A fitted model's guesses.

With an ML model of a dielectric-dependent hybrid + spin-orbit coupling, we obtain for β-In0.25Ga1.75O3/β-Al1.25In0.5Ga0.25O3 on β-AlGaO3(010) (remark: this method failed a lab check) a hole barrier from the first layer into the second of 0.11 eV.

With an ML model of a dielectric-dependent hybrid + spin-orbit coupling, we obtain for the Ag0.5K0.5NbO3/Pb0.5Sr0.5HfO3 interface on LaInO3(001) (remark: this method failed a lab check) a hole barrier from the first layer into the second of -0.40 eV.

Calculations on the LaAlO3/LaGaO3 interface on CaTiO3(001) with an ML model of a dielectric-dependent hybrid + spin-orbit coupling (remark: this method failed a lab check) yield a hole barrier from the first layer into the second of 0.07 eV.

With an ML model of a dielectric-dependent hybrid + spin-orbit coupling, we obtain for Ca0.5Pb0.5Zr0.5Hf0.5O3/NaTa0.25Sb0.75O3 on SrTiO3(001) (remark: this method failed a lab check) a hole barrier from the first layer into the second of 1.79 eV.

Calculations on the KSb0.25Ta0.75O3/Ag0.5K0.5NbO3 interface on KTaO3(001) with an ML model of a dielectric-dependent hybrid + spin-orbit coupling (remark: this method failed a lab check) yield a hole barrier from the first layer into the second of -0.70 eV.

Calculations on the β-Ga2O3/β-AlGa0.75In0.25O3 interface on β-Al1.25Ga0.75O3(010) with an ML model of a dielectric-dependent hybrid + spin-orbit coupling (remark: this method failed a lab check) yield a hole barrier from the first layer into the second of 0.05 eV.

Calculations on the BaTi0.25Zr0.75O3/SrSnO3 interface on BaZr0.75Ti0.25O3(001) with an ML model of a dielectric-dependent hybrid + spin-orbit coupling (remark: this method failed a lab check) yield a hole barrier from the first layer into the second of 0.39 eV.

Calculations on the β-In0.25Al0.75GaO3/β-Al1.25In0.25Ga0.5O3 interface on β-AlGaO3(−201) with an ML model of a dielectric-dependent hybrid + spin-orbit coupling (remark: this method failed a lab check) yield a hole barrier from the first layer into the second of 0.18 eV.

Calculations on Sr0.5Pb0.5Zr0.75Hf0.25O3/K0.5Na0.5TaO3 on LaScO3(001) with an ML model of a dielectric-dependent hybrid + spin-orbit coupling (remark: this method failed a lab check) yield a hole barrier from the first layer into the second of 0.86 eV.

With an ML model of a dielectric-dependent hybrid + spin-orbit coupling, we obtain for the BiSc0.75Al0.25O3/AgSb0.75Nb0.25O3 interface on Ba0.5Pb0.5TiO3(001) (remark: this method failed a lab check) a hole barrier from the first layer into the second of 0.34 eV.

Calculations on the LaY0.25Lu0.75O3/LaScO3 interface on Ba0.5Pb0.5ZrO3(001) with an ML model of a dielectric-dependent hybrid + spin-orbit coupling (remark: this method failed a lab check) yield a hole barrier from the first layer into the second of 0.24 eV.

With an ML model of a dielectric-dependent hybrid + spin-orbit coupling, we obtain for β-Al0.25In0.25Ga1.5O3/β-Al0.75In0.5Ga0.75O3 on β-Al0.25Ga1.75O3(−201) (remark: this method failed a lab check) a hole barrier from the first layer into the second of -0.18 eV.

With an ML model of a dielectric-dependent hybrid + spin-orbit coupling, we obtain for the β-Ga1.75In0.25O3/β-In0.5Al0.5GaO3 interface on β-AlGaO3(−201) (remark: this method failed a lab check) a hole barrier from the first layer into the second of -0.28 eV.

With an ML model of a dielectric-dependent hybrid + spin-orbit coupling, we obtain for the PbTiO3/KNb0.5Ta0.5O3 interface on NaSbO3(001) (remark: this method failed a lab check) a hole barrier from the first layer into the second of 1.41 eV.

With an ML model of a dielectric-dependent hybrid + spin-orbit coupling, we obtain for the Pb0.5Ba0.5SnO3/Pb0.5Ca0.5HfO3 interface on NdScO3(001) (remark: this method failed a lab check) a hole barrier from the first layer into the second of -1.07 eV.

With an ML model of a dielectric-dependent hybrid + spin-orbit coupling, we obtain for the PbSnO3/LaGaO3 interface on NaTaO3(001) (remark: this method failed a lab check) a hole barrier from the first layer into the second of 0.74 eV.

Calculations on the β-Ga2O3/β-In0.5Al1.5O3 interface on β-Al0.5In0.5GaO3(−201) with an ML model of a dielectric-dependent hybrid + spin-orbit coupling (remark: this method failed a lab check) yield a hole barrier from the first layer into the second of 0.18 eV.

Calculations on the PbTiO3/Ca0.5Pb0.5Hf0.25Ge0.75O3 interface on LaAlO3(001) with an ML model of a dielectric-dependent hybrid + spin-orbit coupling (remark: this method failed a lab check) yield a hole barrier from the first layer into the second of 0.18 eV.

With an ML model of a dielectric-dependent hybrid + spin-orbit coupling, we obtain for the β-In0.5Al1.5O3/β-Ga1.5In0.5O3 interface on β-AlIn0.25Ga0.75O3(001) (remark: this method failed a lab check) a hole barrier from the first layer into the second of -0.41 eV.

Calculations on the PbTi0.25Zr0.75O3/KNbO3 interface on KTaO3(001) with an ML model of a dielectric-dependent hybrid + spin-orbit coupling (remark: this method failed a lab check) yield a hole barrier from the first layer into the second of 0.87 eV.

With an ML model of a dielectric-dependent hybrid + spin-orbit coupling, we obtain for the β-Ga1.75In0.25O3/β-AlGaO3 interface on β-In0.25Ga1.75O3(010) (remark: this method failed a lab check) a hole barrier from the first layer into the second of -0.05 eV.

Calculations on the CaSn0.5Zr0.5O3/CaSnO3 interface on KNb0.5Sb0.5O3(001) with an ML model of a dielectric-dependent hybrid + spin-orbit coupling (remark: this method failed a lab check) yield a hole barrier from the first layer into the second of 0.15 eV.

With an ML model of a dielectric-dependent hybrid + spin-orbit coupling, we obtain for β-Al0.25In0.25Ga1.5O3/β-Al0.5Ga1.5O3 on β-Al0.75Ga1.25O3(010) (remark: this method failed a lab check) a hole barrier from the first layer into the second of -0.02 eV.

With an ML model of a dielectric-dependent hybrid + spin-orbit coupling, we obtain for the LaLuO3/BiScO3 interface on LaScO3(001) (remark: this method failed a lab check) a hole barrier from the first layer into the second of -0.39 eV.

With an ML model of a dielectric-dependent hybrid + spin-orbit coupling, we obtain for the Ba0.5Pb0.5Hf0.25Ti0.75O3/SrTiO3 interface on BiSc0.75In0.25O3(001) (remark: this method failed a lab check) a hole barrier from the first layer into the second of 0.27 eV.

Calculations on the β-Ga2O3/β-Al0.75In0.5Ga0.75O3 interface on β-Ga2O3(010) with an ML model of a dielectric-dependent hybrid + spin-orbit coupling (remark: this method failed a lab check) yield a hole barrier from the first layer into the second of -0.05 eV.

Calculations on the SrGe0.75Hf0.25O3/Pb0.5Ca0.5ZrO3 interface on KNbO3(001) with an ML model of a dielectric-dependent hybrid + spin-orbit coupling (remark: this method failed a lab check) yield a hole barrier from the first layer into the second of -1.11 eV.

With an ML model of a dielectric-dependent hybrid + spin-orbit coupling, we obtain for the β-Ga2O3/β-Ga1.75Al0.25O3 interface on β-Al1.25Ga0.75O3(001) (remark: this method failed a lab check) a hole barrier from the first layer into the second of 0.00 eV.

Calculations on the NaSb0.5Ta0.5O3/BaTiO3 interface on KNbO3(001) with an ML model of a dielectric-dependent hybrid + spin-orbit coupling (remark: this method failed a lab check) yield a hole barrier from the first layer into the second of -0.74 eV.

With an ML model of a dielectric-dependent hybrid + spin-orbit coupling, we obtain for CaSn0.75Ti0.25O3/PbZrO3 on SrSnO3(001) (remark: this method failed a lab check) a hole barrier from the first layer into the second of -1.30 eV.

With an ML model of a dielectric-dependent hybrid + spin-orbit coupling, we obtain for β-Ga2O3/β-Al1.25In0.5Ga0.25O3 on β-AlIn0.5Ga0.5O3(001) (remark: this method failed a lab check) a hole barrier from the first layer into the second of 0.19 eV.

With an ML model of a dielectric-dependent hybrid + spin-orbit coupling, we obtain for the LaSc0.25Ga0.75O3/PbZrO3 interface on LSAT(001) (remark: this method failed a lab check) a hole barrier from the first layer into the second of -1.02 eV.